Estimates for ideal, clean interfaces

crystal; functional; interfacial work of separation [J m⁻²]
α2-Ti3Al(10-10) grown on cubic LaMg(111); ML-estimated r2SCAN+rVV10; 2.58